compound, system, functional, remark, (0/-) acceptor level above the valence band [eV]
cubic MgO2, substitutional N on the O site, ML-HSE06, further charges may be stable, 3.30